crystal	theory	remark	conduction band offset (Si0.9Y0.1O1.19N0.51 relative to GaN) [eV]
amorphous Si0.9Y0.1O1.19N0.51 on GaN	ML-r2SCAN with hybrid band edges	a learned potential made the glass; this method failed a lab check	3.17